Predictions of a model fitted to DFT for materials that may not exist (not first-principles results):

AlGaN<sub>2</sub> (0001) contacted by Pb
functional: ML-r2SCAN with HSE06 band edges
remark: this method failed a lab check
barrier height Φ<sub>Bn</sub>: 1.52 eV

diamond (110) contacted by FeZn<sub>13</sub>
functional: ML-r2SCAN with HSE06 band edges
remark: this method failed a lab check
barrier height Φ<sub>Bn</sub>: 4.24 eV